Within ML-r²SCAN+rVV10, a neutral vacancy on the Cu sublattice (V_Cu) in tetragonal Cu2MgGeTe4 (No. 121) (Cu-rich) is found to have a ΔE_f of 0.2 eV.
A neutral vacancy on the N sublattice (V_N) in hexagonal CaMg4ZnN4 (No. 194) (N-rich) was studied in ML-r2SCAN, where its ΔE_f equals 2.9 eV.
A neutral vacancy on the Se sublattice (V_Se) in orthorhombic Cu2MgSiSe4 (No. 31) (Se-rich) was studied in ML-HSE06, where its ΔE_f equals 2.9 eV.
A neutral vacancy on the Mn sublattice (V_Mn) in tetragonal Mn4Sn7 (No. 116) (Mn-rich) was studied in ML-r2SCAN, where its ΔE_f equals 0.5 eV.
A neutral Te vacancy in CsSiTe3 (Cc) (Te-rich) was studied in ML-r²SCAN+rVV10, where its ΔE_f equals 0.6 eV.
A neutral vacancy on the O sublattice (V_O) in tetragonal HfGe2O6 (No. 137) (O-rich) was studied in ML-r2SCAN, where its ΔE_f equals 4.3 eV.
Within ML-r2SCAN, a neutral vacancy on the Si sublattice (V_Si) in monoclinic Zr6Si (No. 11) (Si-rich) is found to have a ΔE_f of 3.5 eV.
Within ML-r2SCAN, a neutral Tb vacancy in Tb5P7 (C2/m) (Tb-rich) is found to have a ΔE_f of 6.1 eV.
A neutral vacancy on the Na sublattice (V_Na) in cubic MnNa (No. 221) (Na-rich) was studied in ML-r2SCAN, where its ΔE_f equals 0.6 eV.
Within ML-r2SCAN, a neutral vacancy on the O sublattice (V_O) in rhombohedral BiSc(BO3)2 (No. 148) (O-rich) is found to have a ΔE_f of 5.9 eV.
A neutral O vacancy in Ca3PdGa10O20 (C2/m) (O-rich) was studied in ML-r2SCAN, where its ΔE_f equals 2.6 eV.
A neutral vacancy on the Cu sublattice (V_Cu) in orthorhombic Mg2Cu6AgPSe4O4 (No. 31) (Cu-rich) was studied in ML-r2SCAN, where its ΔE_f equals 0.2 eV.
Within ML-r2SCAN, a neutral vacancy on the Ru sublattice (V_Ru) in rhombohedral Ce2CuRu6Pt2 (No. 166) (Ru-rich) is found to have a ΔE_f of 0.9 eV.
A neutral vacancy on the O sublattice (V_O) in monoclinic Li6Lu2Mg3Pt3O12 (No. 9) (O-rich) was studied in ML-r2SCAN, where its ΔE_f equals 3.5 eV.
Within ML-r2SCAN, a neutral vacancy on the O sublattice (V_O) in rhombohedral Cs4OsO6 (No. 167) (O-rich) is found to have a ΔE_f of 1.9 eV.
A neutral vacancy on the O sublattice (V_O) in triclinic C12H11BaCl2N5O3 (No. 2) (O-rich) was studied in ML-r²SCAN+rVV10, where its ΔE_f equals 2.6 eV.
A neutral vacancy on the Cu sublattice (V_Cu) in orthorhombic Pa2CuAu3 (No. 69) (Cu-rich) was studied in ML-PBEsol, where its ΔE_f equals 1.2 eV.
A neutral vacancy on the Ir sublattice (V_Ir) in cubic Ca3BiIr2 (No. 229) (Ir-rich) was studied in ML-r2SCAN, where its ΔE_f equals -0.1 eV.
Within ML-r2SCAN, a neutral vacancy on the O sublattice (V_O) in monoclinic CaZnGe2O6 (No. 15) (O-rich) is found to have a ΔE_f of 3.5 eV.
A neutral vacancy on the Se sublattice (v_Se) in monoclinic Fe2VSe3 (No. 5) (Se-rich) was studied in ML-r²SCAN+rVV10, where its ΔE_f equals 3.5 eV.
A neutral Si vacancy in Al4SiO8 (P-4m2) (Si-rich) was studied in ML-r2SCAN, where its ΔE_f equals 14.6 eV.
A neutral vacancy on the O sublattice (V_O) in orthorhombic Mg12H16Se3O (No. 63) (O-rich) was studied in ML-r2SCAN, where its ΔE_f equals 5.6 eV.
A neutral vacancy on the Ni sublattice (V_Ni) in tetragonal Nb2NiO6 (No. 136) (Ni-rich) was studied in ML-r²SCAN+U, where its ΔE_f equals 5.0 eV.
A neutral vacancy on the Te sublattice (V_Te) in tetragonal Ce2PbTe (No. 123) (Te-rich) was studied in ML-r²SCAN+rVV10, where its ΔE_f equals 4.7 eV.